Within ML-r2SCAN+rVV10 shifted to the HSE06 gap, PtGaI4 (I-4) is found to have a direct absorption coefficient at 589 nm of 10 per μm.
ScCdAs2 (P4/nmm) was studied in ML-r2SCAN (remark: probably metallic, and in good metals electrons carry most of the heat), where its minimum lattice thermal conductivity equals 0.64 W/mK.
A substitutional antimony impurity at the germanium site in Zn2GeSiP4 (I-4) was studied in ML-r2SCAN with HSE06 band edges (remark: further charges may be stable), where its charge-state transition level (0/+) under the CBM equals 0.3 eV.
Within ML-r2SCAN, ZrBe2Si2RuO10 (P21/c) is found to have an estimated band gap volume deformation potential of -0.1 eV.